Estimates, from a fitted model

# ML-estimated formation enthalpy [eV atom⁻¹]; ML-estimated Debye θ [kelvin]; ML-estimated thermal conductivity [W/(m K)]; ML-estimated Young's modulus [gigapascals]; ML-estimated bulk modulus [gigapascals]
KTlAg10Te7: -0.24 130 0.196 29.0 38.6
ErTlNiS3: -1.2 216 1.21 68 48.1
P63/mmc TaAl1.46Co0.54: -0.46 442 11.5 294 191
Na₂Sn: -0.23 214 1.51 26.7 21.5
ErO₃Rh: -2.5 419 4.59 216 202
Mn2W3O8: -2.0 384 6.0 171 156
CaTe₂ (I4/mcm, no. 140): -1.2 217 1.59 55 39.0
HRu: 0.05 523 56 292 261
Nb₀.₄₁Pb₀.₅₉: 0.03 182 4.66 98 86
H₃P₇: 0.01 265 5.3 21.1 10.9
iron(IV) fluoride (FeF₄): -2.0 291 2.75 39.5 18.5
Mn₄Se: -0.26 328 5.4 119 82
Rb₂NaLaCl₆: -2.4 190 0.79 23.4 18.5
Rb₃Ir₂F₁₁: -2.3 200 1.65 31.8 24.6
Cs₁₀Zn₃Br₁₆: -1.9 118 0.473 15.8 11.5
Na2SnSe3: -0.9 177 0.97 25.7 21.6
Ta₅Ge₃: -0.40 346 9.7 264 209
CuAs₂F₁₂: -2.1 230 2.00 26.1 17.0
MnN3: 0.33 378 6.6 66 44.7
FeRh₃: -0.09 432 48.4 311 231
ZnMoS₄: -0.62 242 3.63 38.1 26.3
NiS₁.₄₁Se₀.₅₉: -0.40 361 4.17 128 83
As₃In₅ (Pnma, no. 62): -0.16 196 3.84 60 52
Li₂HgO₂: -1.5 260 4.37 61 53